Calculated results with some random noise added

Task: estimate the approximate HSE06 result for La at an Al site paired with a vacant O site in α-Al2O3.
Answer: complex binding energy for total charge 0 1.61 eV

Q: What does approximate HSE06 give for a missing lanthanum atom beside fluorine replacing an oxygen atom in rhombohedral LaAlO3?
A: The binding energy for E_F pinned at the conduction band's bottom is 0.7 eV.

Q: What does approximate HSE06 give for the nearest-neighbour pair of a vacant S site and the O-on-S substitution in 2H-MoS2 [P63/mmc]?
A: The binding energy (positive if they attract) (Fermi level at mid-gap) is -0.11 eV.

Q: What does approximate HSE06 give for the As_Si-C_Si pair in silicon?
A: The binding energy evaluated at the valence band's top is -0.17 eV.

Q: What does approximate HSE06 give for the nearest-neighbour pair of an interstitial Li atom and one Li atom in place of a host Zn atom in wurtzite ZnO [P63mc] (remark: Li_Zn probably holds its hole too weakly here)?
A: The complex binding energy for total charge 0 is 0.66 eV.

Q: What does approximate HSE06 give for a nearest-neighbor pair of a Mn_Ga substitution and B in place of one Ga atom in wurtzite GaN?
A: The binding energy (positive if they attract) (Fermi level at the valence band's top) is 0.71 eV.

Q: What does approximate HSE06 give for Ta at a site normally held by Sn and Al substituting for Sn side by side in rutile SnO2 [P42/mnm]?
A: The binding energy (positive if they attract) (Al_Sn(-1) + Ta_Sn(+1) → Al_Sn–Ta_Sn(0)) is 0.48 eV.

Q: What does approximate HSE06 give for a Cu_Ga substitution paired with sulfur at an arsenic site in zinc-blende GaAs [F-43m]?
A: The binding energy for Cu_Ga(-2) + S_As(+1) → Cu_Ga–S_As(-1) is 0.69 eV.

Task: estimate the approximate HSE06 result for the 1NN complex of a single P atom replacing Ge with Bi occupying one Ge site in germanium.
Answer: binding energy when E_F lies at mid-gap -0.48 eV

Task: estimate the approximate HSE06 result for a nearest-neighbor pair of Zn replacing an In atom and F substituting for O in bixbyite In2O3.
Answer: binding energy (positive if they attract) (F_O(+1) + Zn_In(-1) → F_O–Zn_In(0)) 0.61 eV

Task: estimate the approximate HSE06 result for the S-on-P substitution immediately neighbouring one O atom in place of a host P atom in zinc-blende GaP (remark: the host may rearrange around O_P–S_P(0)).
Answer: binding energy (positive if they attract) (between neutral defects) 1.79 eV

Task: estimate the approximate HSE06 result for B on Si's site next to interstitial C in 4H-SiC.
Answer: binding energy (positive if they attract) (B_Si(-1) + C_i(+1) → B_Si–C_i(0)) 3.33 eV

Task: estimate the approximate HSE06 result for the Mg_Hf-Zr_Hf complex in HfO2 [Pca21] (remark: the host may rearrange around Mg_Hf(0)).
Answer: association energy for Mg_Hf(0) + Zr_Hf(0) → Mg_Hf–Zr_Hf(0) 0.11 eV

Task: estimate the approximate HSE06 result for the F_O-N_O pair in quartz (SiO2) [P3221].
Answer: binding energy for F_O(-1) + N_O(-1) → F_O–N_O(-2) -0.66 eV

Task: estimate the approximate HSE06 result for P on Te's site next to a vacancy of Te in zinc-blende CdTe.
Answer: E_B (neutral) 1.29 eV

Task: estimate the approximate HSE06 result for the C_Si-Hf_Si complex in β-Si3N4.
Answer: binding energy associated with C_Si(0) + Hf_Si(0) → C_Si–Hf_Si(0) 0.74 eV